crystal, symmetry, case, functional, remark, result
F-43m CdTe (110) grown on I-42d CuInSe₂ (101), -, -, ML-r2SCAN+rVV10 with HSE06 band edges, -, valence offset (film less substrate) -0.09 eV
amorphous Sb6Ag94, -, -, ML-r2SCAN with HSE06's shift, a learned potential made the glass; this method failed a lab check, estimated Tauc gap 2.00 eV
triclinic Ca(HSO₄)₂, "P-1, #2", -, ML-r2SCAN+rVV10, -, electron effective mass 0.57 m_e
Na3BrCl2, P-3m1, -, ML-r²SCAN, -, estimated band gap 5.19 eV
tetragonal Ti₂AuPt₂, "P4/mbm, #127", (301) surface plane, ML-r²SCAN, -, surface energy 1.79 J/m2
monoclinic Ca₃Sn₂As₄, "P2₁/c, #14", -, ML-HSE, -, estimated band gap 1.19 eV
SrO, Fm-3m, Y on Sr's site, ML-r2SCAN with HSE06 band edges, further charges may be stable, transition level above valence band (+1/0) 4.83 eV
triclinic K₃Ba₂NpO₆, "P1, #1", (110) surface plane, ML-r²SCAN, -, surface energy 0.47 J/m2
amorphous Sn32Al29W20In19 oxide, -, -, ML-r2SCAN+rVV10, a learned potential made the glass, formation energy -2.24 eV/atom
Ge5Te4Se, C2/m, -, ML-r2SCAN+rVV10, without LO-TO splitting, highest zone-center phonon 165 cm-1
monoclinic Cu₂BeSiSe₃S, "Cm, #8", (010) surface plane, ML-RPBE, -, adsorption energy of H by RPBE 0.47 eV
Sr4NiO5, I-4, "(100) surface, from the bulk band edges", ML-HSE, -, ionization potential 4.22 eV
silicon-selenium glass (28 at.% Si and 72 at.% Se), -, -, ML-HSE, a learned potential made the glass, estimated gap without tail states 2.88 eV
Y2O3, Ia-3, Ca on Y's site, ML-HSE, further charges may be stable, transition level above valence band (0/-1) 0.66 eV
amorphous Sb92Sr8 oxynitride with 17% N, -, -, an ML model of a learned potential, -, density 4.98 g/cm³
K₀.₅Na₀.₅NbO₃/YScO₃ heterostructure on a (001) BaTiO₃ substrate, -, -, an ML model of a dielectric-dependent hybrid with spin–orbit coupling, this method failed a lab check, hole barrier from the first layer into the second 0.14 eV